Machine-learning estimates, not calculations

When cubic CdF2 (111) deposited on cubic SrTiO3 (100) is calculated with surrogate r2SCAN+rVV10, the separation work is 0.86 J m⁻². We ran surrogate r2SCAN+rVV10 on hexagonal Zn (0001) deposited on trigonal HfS2 (0001) (remark: this method failed a lab check: work of separation) and found that its separation work is 0.44 J m⁻². We ran surrogate r2SCAN+rVV10 on cubic Cs2GeF6 (110) deposited on rhombohedral RbLuSe2 (10-14) and found that its separation work is 0.3 J m⁻². When P4/mmm NbRu(110) on Fm-3m MgO(100) is calculated with surrogate r2SCAN+rVV10 (remark: this method failed a lab check: work of separation), the separation work is 1.22 J m⁻². When chalcopyrite ZnSnSb2 (110) deposited on orthorhombic CsCuO (110) is calculated with surrogate r2SCAN+rVV10, the separation work is 0.38 J m⁻². We ran surrogate r2SCAN+rVV10 on trigonal Ni2In3 (10-10) deposited on cubic TiN (100) and found that its separation work is 1.4 J m⁻². We ran surrogate r2SCAN+rVV10 on hexagonal NbB2 (0001) deposited on orthorhombic BaCl2 (001) (remark: this method failed a lab check: work of separation) and found that its separation work is 0.7 J m⁻². When Pm-3m TmTl(111) on Pm-3m VRh3(110) is calculated with surrogate r2SCAN+rVV10, the separation work is 4.01 J m⁻². We ran surrogate r2SCAN+rVV10 on CsCl-type NdZn (110) deposited on β-W (110) and found that its separation work is 3.61 J m⁻². We ran surrogate r2SCAN+rVV10 on P21/m NbSe3(001) on P-3m1 Ge2As2Te5(0001) (remark: this method failed a lab check: work of separation) and found that its separation work is 0.32 J m⁻². When NaTl-type LiGa (110) deposited on hexagonal Y5Ge3 (10-10) is calculated with surrogate r2SCAN+rVV10, the separation work is 1.79 J m⁻². When the NiSi (210)/Na (110) interface is calculated with surrogate r2SCAN+rVV10 (remark: this method has passed no lab check, and failed one on pairs that react), the ideal work of separation (W_sep) is 1.69 J m⁻². When tetragonal AgLaOS (001) deposited on tetragonal PdS (001) is calculated with surrogate r2SCAN+rVV10, the separation work is 1.52 J m⁻². When tetragonal YB4 (001) deposited on rhombohedral AlF3 (01-12) is calculated with surrogate r2SCAN+rVV10 (remark: this method failed a lab check: work of separation), the separation work is 1.6 J m⁻². When cubic CoSi (110) deposited on cubic LaPt2 (110) is calculated with surrogate r2SCAN+rVV10, the separation work is 3.17 J m⁻². When cubic ScB12 (110) deposited on cubic YIr2 (110) is calculated with surrogate r2SCAN+rVV10, the separation work is 4.93 J m⁻². We ran surrogate r2SCAN+rVV10 on rhombohedral LiNbO3 (11-20) deposited on tetragonal Na2HgO2 (001) and found that its separation work is 0.36 J m⁻². We ran surrogate r2SCAN+rVV10 on rhombohedral LiPb (01-12) deposited on cubic V3Ge (100) and found that its separation work is 1.95 J m⁻². When cubic NbN (100) deposited on cubic MgSe2 (110) is calculated with surrogate r2SCAN+rVV10 (remark: this method failed a lab check: work of separation), the separation work is 1.26 J m⁻². We ran surrogate r2SCAN+rVV10 on hexagonal Pt2B (10-10) deposited on TiSi2-type RuAl2 (001) (remark: this method failed a lab check: work of separation) and found that its separation work is 3.79 J m⁻². We ran surrogate r2SCAN+rVV10 on orthorhombic Ir3Si4 (100) deposited on orthorhombic ZrSi (010) and found that its separation work is 2.77 J m⁻². We ran surrogate r2SCAN+rVV10 on orthorhombic HfSi (110) deposited on SiC (110) (F-43m) (remark: this method failed a lab check: work of separation) and found that its separation work is 3.03 J m⁻². We ran surrogate r2SCAN+rVV10 on face-centered cubic Ag (111) deposited on orthorhombic Y3TaO7 (110) (remark: this method failed a lab check: work of separation) and found that its separation work is 0.88 J m⁻². When P-3m1 SrMg2As2(0001) on P-3m1 HfSe2(0001) is calculated with surrogate r2SCAN+rVV10, the separation work is 0.46 J m⁻².